formula	method	remark	result
cubic YPd3(111) on a cubic CdTe(110) substrate	ML-r²SCAN+rVV10 with HSE06 band edges	this method failed a lab check	electron barrier 0.18 eV
junction between InAs1−xPx (x = 0.0625) and AlAs on InAs(001)	ML-HSE06 + SOC	this method failed a lab check	electron barrier from the first layer into the second 0.78 eV